According to ML-r²SCAN+rVV10 with HSE06 band edges, RuAl(110) in contact with TiO2-ended cubic perovskite-structured BaTiO3(001) has an n-type Schottky barrier height of 0.1 eV.